Machine-learning estimates, not calculations

At the ML-DFT-HSE06 level, the Nb_Zr–W_Zr complex in monoclinic ZrO2 (remark: shallow levels aren't counted) shows a (-2/-1) charge transition level above the VBM of 4.97 eV.

At the ML-predicted DFT-HSE06 level, the C_O–O_Si complex in α-quartz SiO2 (remark: shallow levels aren't counted) shows a (0/+1) charge transition level above the VBM of 2.81 eV.

At the ML-DFT-HSE06 level, P on C's site next to Re on Si's site in 4H-SiC [P63mc] (remark: shallow levels aren't counted) shows a (+2/+3) charge transition level above the VBM of 0.2 eV.

According to ML-estimated DFT-HSE06, the Ga_In–Na_In complex in bixbyite In2O3 (remark: shallow levels aren't counted) has a (-2/-1) charge transition level above the VBM of 1.31 eV.

At the surrogate DFT-HSE06 level, the Be_Ga–Sr_Ga complex in monoclinic Ga2O3 (remark: shallow levels aren't counted) shows a (-1/0) charge transition level above the VBM of 1.49 eV.

At the ML-estimated DFT-HSE06 level, the Ga_N–V_N complex in zinc blende BN (remark: shallow levels aren't counted) shows a (-3/-2) charge transition level above the VBM of 5.62 eV.